Machine-learning estimates, not calculations

1. cubic FeNi$_3$(110) with a hexagonal AuSn(10-11) overlayer: surrogate r²SCAN+rVV10 work of separation 3.09 J/m²
2. Fm-3m Pd(111) on I4/mmm MoSi2(101): surrogate r²SCAN+rVV10 work of separation 4.41 J/m²
3. tetragonal HfGeO$_4$(001) with a trigonal HfTe$_2$(0001) overlayer: surrogate r²SCAN+rVV10 (remark: this method failed a lab check: work of separation) work of separation 0.3 J/m²
4. cubic CaF$_2$(111) with a cubic Ni$_3$Si(111) overlayer: surrogate r²SCAN+rVV10 (remark: this method failed a lab check: work of separation) work of separation 0.48 J/m²
5. InSe(0001) (P-6m2) with a cubic Pt(110) overlayer: surrogate r²SCAN+rVV10 (remark: this method failed a lab check: work of separation) work of separation 1.27 J/m²
6. orthorhombic Zn$_2$SnO$_4$(001) [spinel (100)] with a hexagonal Mg(10-11) overlayer: surrogate r²SCAN+rVV10 (remark: this method failed a lab check: work of separation) work of separation 1.77 J/m²
7. hexagonal YCu$_5$(11-21) with a hexagonal C(0001) overlayer: surrogate r²SCAN+rVV10 work of separation 0.76 J/m²
8. orthorhombic CaSc$_2$O$_4$(001) with a hexagonal TaB$_2$(10-12) overlayer: surrogate r²SCAN+rVV10 (remark: this method failed a lab check: work of separation) work of separation 1.94 J/m²
9. orthorhombic CuSbS$_2$(001) with an orthorhombic Rb$_2$PtS$_2$(011) overlayer: surrogate r²SCAN+rVV10 work of separation 0.54 J/m²
10. rhombohedral Sr$_3$V$_2$O$_8$(0001) with a trigonal Sc$_2$C(10-10) overlayer: surrogate r²SCAN+rVV10 (remark: this method failed a lab check: work of separation) work of separation 1.61 J/m²
11. Fd-3m PrMg2(111) on Pm-3m NdZn(100): surrogate r²SCAN+rVV10 work of separation 2.12 J/m²
12. tetragonal MoB(001) with a cubic TbMg(100) overlayer: surrogate r²SCAN+rVV10 work of separation 3.36 J/m²
13. Mo(110) on Al-terminated Nb$_2$AlC(0001): surrogate r²SCAN+rVV10 (remark: this method has passed no lab check, and failed one on pairs that react) work of separation 4.36 J/m²
14. Au(001) on Ga2O3(11−20) (corundum structure): surrogate r²SCAN+rVV10 (remark: this method failed a lab check: a work of adhesion's change between two substrates) work of separation 0.88 J/m²
15. Hf(0001) on TiAl-terminated Ti$_3$AlC(111): surrogate r²SCAN+rVV10 (remark: this method has passed no lab check, and failed one on pairs that react) work of separation 3.88 J/m²
16. Cmmm Nb5B6(010) on I41md NbP(103): surrogate r²SCAN+rVV10 work of separation 4.54 J/m²
17. tetragonal BaCu$_2$O$_2$(001) with an orthorhombic FeP$_2$(101) overlayer: surrogate r²SCAN+rVV10 work of separation 1.69 J/m²
18. hexagonal TaGe$_2$(10-11) with a hexagonal YGa$_2$(11-20) overlayer: surrogate r²SCAN+rVV10 work of separation 2.45 J/m²
19. orthorhombic IrGe(011) with a tetragonal Ti$_5$Te$_4$(100) overlayer: surrogate r²SCAN+rVV10 work of separation 1.3 J/m²
20. cubic SrMg(110) with a hexagonal Tm(0001) overlayer: surrogate r²SCAN+rVV10 work of separation 1.64 J/m²
21. hexagonal Ta$_2$GaC(0001) with a cubic LaCd(110) overlayer: surrogate r²SCAN+rVV10 work of separation 3 J/m²
22. hexagonal AlN(10-10) with a tetragonal BaAu$_2$O$_4$(100) overlayer: surrogate r²SCAN+rVV10 work of separation 2.9 J/m²
23. monoclinic ZrS$_3$(001) with a tetragonal AgGaTe$_2$(101) overlayer: surrogate r²SCAN+rVV10 work of separation 0.19 J/m²
24. rhombohedral RbNdSe$_2$(0001) with a tetragonal TiAl$_3$(001) overlayer: surrogate r²SCAN+rVV10 (remark: this method failed a lab check: work of separation) work of separation 0.38 J/m²